Surrogate-model predictions

4H-SiC, vanadium substituting for Si complexed with Be substituting for Si by ML-predicted HSE06 hybrid DFT (remark: shallow levels aren't counted) => E(−3/−2) - E_VBM 3.12 eV
rhombohedral LaAlO3 in R-3c, Mg_Al-Zr_Al complex by ML-estimated HSE06 => neutral complex dissociation energy 5.28 eV
rutile TiO2, nearest-neighbour pair of the Fe_Ti substitutional defect and N at a site normally held by O by ML-HSE06 => stabilization energy of the pair in Fe_Ti(-2) + N_O(-1) → Fe_Ti–N_O(-3) -0.19 eV
α-quartz GeO2 in P3121, vacancy of Ge next to interstitial Mn by ML-estimated HSE06 (remark: shallow levels aren't counted) => thermodynamic -2/-3 level above the valence band 4.89 eV
fcc Au, Sn on Au moving with a neighbouring V_Au by ML-predicted r2SCAN => hopping barrier for long-range diffusion 0.8 eV
α-GaN, single Li atom replacing Ga paired with the Sn_Ga substitutional defect at nearest-neighbour distance by ML-estimated HSE06 => binding energy (positive if they attract) (between neutral defects) 3.23 eV
Hf0.5Zr0.5O2 in hafnia's polar orthorhombic form, with Hf and Zr in alternate (001) planes, F_O-P_Zr complex by surrogate HSE06 => binding energy (positive if they attract) (F_O(+1) + P_Zr(-3) → F_O–P_Zr(-2)) 0.97 eV
2H-MoS2, K at an interstitial site in the first coordination shell of interstitial Cu by ML-predicted HSE06 => binding energy (attraction positive) for Cu_i(+1) + K_i(+1) → Cu_i–K_i(+2) -0.25 eV
monoclinic ZrO2, Fe on the Zr site paired with interstitial Fe by ML-predicted HSE06 => binding energy (positive if they attract) (Fe_Zr(+1) + Fe_i(+3) → Fe_Zr–Fe_i(+4)) -0.17 eV
CdTe in F-43m, mobile interstitial Sb [+1], zinc-blende by estimated r2SCAN => migration barrier 0.57 eV
monoclinic HfO2 in P21/c, C on O's site next to interstitial Be by ML-predicted HSE06 (remark: shallow levels aren't counted) => location of ε(+2/0) above the valence band edge 2.32 eV
zinc-blende SiGe, single C atom replacing Si and one As atom in place of a host Ge atom side by side, an ordered alloy by ML-estimated HSE06 => binding energy when E_F lies at mid-gap -0.33 eV
hexagonal La2O3, Br interstitial in the -1 charge state by ML-predicted r2SCAN => migration barrier 0.92 eV
zinc-blende ZnTe, Ta at a site normally held by Zn as a nearest neighbour of C at a site normally held by Te by ML-predicted HSE06 => fixed-charge binding energy (q = +1) 0.57 eV
Si2N2O in Cmc21, Si vacancy paired with an interstitial Fe atom at nearest-neighbour distance by ML-predicted HSE06 => energy released by the reaction v_Si(-3) + Fe_i(0) → v_Si–Fe_i(-3) 3.74 eV
bulk hexagonal BN, Sc_B-Si_B pair by ML-predicted HSE06 => binding energy (attraction positive) for Sc_B(0) + Si_B(-1) → Sc_B–Si_B(-1) 1.1 eV
diamond cubic Si in Fd-3m, interstitial Mn next to interstitial Na by ML-HSE06 => reaction energy gain for Mn_i(0) + Na_i(+1) + e⁻ → Mn_i–Na_i(0) 0.35 eV
zinc-blende GaAs, substitutional Re on the Ga site adjacent to one La atom in place of a host Ga atom by ML-predicted HSE06 => binding energy at E_F = the conduction band's bottom 0.14 eV
rutile SnO2, Zn on the Sn sublattice with a single Cl atom replacing O as its nearest neighbour by surrogate HSE06 => binding energy (positive if they attract) (Fermi level at the valence band's top) 1.59 eV
zinc-blende ZnSe, Ni_Zn-Y_Zn complex by ML-HSE06 (remark: shallow levels aren't counted) => transition level above valence band (0/-1) 2.1 eV
wurtzite ZnO in P63mc, Ag on the Zn sublattice and Cd at a site normally held by Zn side by side by ML-estimated HSE06 => binding energy (positive if they attract) (Ag_Zn(-1) + Cd_Zn(0) → Ag_Zn–Cd_Zn(-1)) 0.05 eV
fluorite CeO2, Hf substituting for Ce in the first coordination shell of the O monovacancy by ML-predicted HSE06 (remark: shallow levels aren't counted) => charge transition level (+2/+1) below the conduction band minimum 0.61 eV
hafnon, HfSiO4, first-neighbour pair formed by P occupying one Hf site and one Zr atom in place of a host Si atom by estimated HSE06 (remark: shallow levels aren't counted) => CBM-referenced depth of ε(-1/-3) 1.43 eV
Ge-I, vanadium at an interstitial site complexed with Li at an interstitial site by ML-predicted DFT-HSE06 => binding energy E$_{b}$ for Fermi energy at the conduction band edge (isolated defects minus complex) 0.51 eV
GaP in F-43m, Re migration by the interstitial mechanism, zinc-blende, charge +1 by surrogate r2SCAN => rate-limiting migration barrier 1.28 eV
α-Al2O3, 1NN complex of the F_i defect with La substituting for Al by ML-estimated HSE06 (remark: shallow levels aren't counted) => ε(+1/0) referenced to the valence band edge 1.14 eV
β-Si3N4 in P63/m, nearest-neighbor pair of substitutional Mg on the Si sublattice and a Ga_Si substitution by ML-estimated HSE06 (remark: shallow levels aren't counted) => transition level above valence band (0/-1) 0.67 eV
2H-WS2 in P63/mmc, nearest-neighbour pair of Sn substituting for W and the Co interstitial by ML-predicted HSE06 => binding energy (positive if they attract) (Sn_W(-1) + Co_i(+1) → Sn_W–Co_i(0)) 0.59 eV
wurtzite AlN, complex of zinc in place of one aluminum atom and an O_i interstitial by estimated HSE06 (remark: shallow levels aren't counted) => -1/-3 ionization level above the VBM 3.68 eV
α-quartz SiO2, Ca in place of one Si atom paired with interstitial F by ML-predicted HSE06 (remark: shallow levels aren't counted) => 0/-1 charge-state transition energy above the VBM 2.22 eV
fluorite CaF2, Ta_Ca-Cu_i complex by estimated HSE06 (remark: shallow levels aren't counted) => thermodynamic +3/+2 level above the valence band 4.55 eV
bixbyite In2O3, Be at an In site paired with a Mo_In substitution by ML-predicted HSE06 => complex binding energy, Be_In(-1) + Mo_In(+3) → Be_In–Mo_In(+2) 1.49 eV